Surrogate-model predictions

cubic Ti3InN(100) deposited on tetragonal Nb4N5(100) | surrogate r2SCAN+rVV10 | work of separation W_sep: 3.67 J/m2
P63/mmc ZrNi3(0001) on Fd-3m LiGa(111) | surrogate r2SCAN+rVV10 | work of separation W_sep: 1.84 J/m2
tetragonal Sr3SiO5(101) deposited on tetragonal BaHI(001) | surrogate r2SCAN+rVV10 | work of separation W_sep: 0.55 J/m2
Cmcm CaAg(010) on Fd-3m YPt2(110) | surrogate r2SCAN+rVV10 | work of separation W_sep: 2.3 J/m2
cubic PaN(111) deposited on orthorhombic VB(010) | surrogate r2SCAN+rVV10 | work of separation W_sep: 4.3 J/m2
orthorhombic YSi(111) deposited on cubic RuS2(100) | surrogate r2SCAN+rVV10 (remark: this method failed a lab check: work of separation) | work of separation W_sep: 1.8 J/m2
cubic V3Sn(100) deposited on TiSi2(010) [Cmcm] | surrogate r2SCAN+rVV10 | work of separation W_sep: 4.26 J/m2
cubic GaP(110) deposited on rhombohedral CuAlO2(01-12) | surrogate r2SCAN+rVV10 | work of separation W_sep: 0.52 J/m2